# Machine-learning estimates for known or invented materials

Ti4AsTe2Se (P2/m, no. 10)
functional: ML-r2SCAN+rVV10
predicted band gap with spin-orbit coupling: 0.00 eV

MgNbRu3Os2Ni2Si7 (P21)
functional: ML-HSE06
predicted band gap with spin-orbit coupling: 0.13 eV

BeGeSbP (Cc, no. 9)
functional: ML-HSE06
predicted band gap with spin-orbit coupling: 0.83 eV

CdAlGa2As3Te (Cmc21, no. 36)
functional: ML-r²SCAN
predicted band gap with spin-orbit coupling: 0.91 eV

SrNb2O3(PO4)2 (Cm, no. 8)
functional: ML-HSE06
predicted band gap with spin-orbit coupling: 4.06 eV

Sr5Ni4Bi6Sb10 (P-3m1, no. 164)
functional: ML-r2SCAN+rVV10
predicted band gap with spin-orbit coupling: 0.00 eV

Sc2SnS4 (Fd-3m)
functional: ML-r2SCAN+rVV10
predicted band gap with spin-orbit coupling: 0.96 eV

Zr2TiTe (P4/mmm, no. 123)
functional: ML-r²SCAN
predicted band gap with spin-orbit coupling: 0.00 eV

Ca2YIn3 (P4/mmm, no. 123)
functional: ML-r²SCAN
predicted band gap with spin-orbit coupling: 0.00 eV

La9Co10As3Ir2 (I4/mmm, no. 139)
functional: ML-r²SCAN
predicted band gap with spin-orbit coupling: 0.00 eV

Cs4Na8CuAu3S8 (C2, no. 5)
functional: ML-r2SCAN+rVV10
predicted band gap with spin-orbit coupling: 1.73 eV

CaHCO2 (Pnna, no. 52)
functional: ML-HSE06
predicted band gap with spin-orbit coupling: 5.59 eV